Machine-learning estimates, not calculations

Compound	Theory	Remark	Result
beryllium(0001)/strontium molybdate(IV) (110) interface	estimated r2SCAN+rVV10	this method has passed no lab check, and failed one on pairs that react	interfacial cleavage energy 2.15 J m⁻²
cobalt distannide (110)/sodium chloride (100) interface	estimated r2SCAN+rVV10	this method failed a lab check: work of separation	work of separation (WoS) 0.24 J m⁻²
Fm-3m Co(111) on Im-3m Mo(110)	estimated r2SCAN+rVV10	-	work of separation (WoS) 5.16 J m⁻²
hexagonal cobalt(0001)/RbLuS2(10-11) interface	estimated r2SCAN+rVV10	this method failed a lab check: work of separation	work of separation (WoS) 0.95 J m⁻²
lanthanum(001)/B-terminated niobium diboride (0001) interface	estimated r2SCAN+rVV10	this method has passed no lab check, and failed one on pairs that react	interfacial cleavage energy 3.96 J m⁻²
rhenium(0001)/indium tantalate (010) interface	estimated r2SCAN+rVV10	this method failed a lab check: a work of adhesion's change between two substrates	interfacial cleavage energy 1.89 J m⁻²
Pm-3m RuAl(100) on P3121 BeF2(10-11)	estimated r2SCAN+rVV10	this method failed a lab check: work of separation	work of separation (WoS) 0.9 J m⁻²
PrPt2(110)/zinc selenide (110) interface	estimated r2SCAN+rVV10	this method failed a lab check: work of separation	work of separation (WoS) 1.56 J m⁻²
SrTl(110)/ruthenium(0001) interface	estimated r2SCAN+rVV10	-	work of separation (WoS) 2.55 J m⁻²
P213 CoSi(111) on P63/mmc Co(0001)	estimated r2SCAN+rVV10	-	work of separation (WoS) 3.74 J m⁻²
manganese arsenide (10-10)/niobium arsenide (001) interface	estimated r2SCAN+rVV10	-	work of separation (WoS) 2.83 J m⁻²
dimolybdenum carbide (010)/titanium monoselenide (10-10) interface	estimated r2SCAN+rVV10	-	work of separation (WoS) 2.47 J m⁻²
Cu3Sn(001)/scandium antimonide (100) interface	estimated r2SCAN+rVV10	-	work of separation (WoS) 1.04 J m⁻²
germanium nitride (10-10)/VFeSb(110) interface	estimated r2SCAN+rVV10	-	work of separation (WoS) 2.3 J m⁻²
P6/mmm YB2(11-20) on P4/mmm TiAlN2(001) [rock salt (100)]	estimated r2SCAN+rVV10	-	work of separation (WoS) 2.27 J m⁻²
Nb6C5(021)/tetragonal molybdenum dioxide (100) interface	estimated r2SCAN+rVV10	-	work of separation (WoS) 2.36 J m⁻²